Estimates for ideal, clean interfaces

- CoSi(111) [P213] deposited on ScB2(0001) [P6/mmm]: ML-predicted r2SCAN+rVV10 ideal work of separation 4.7 J/m2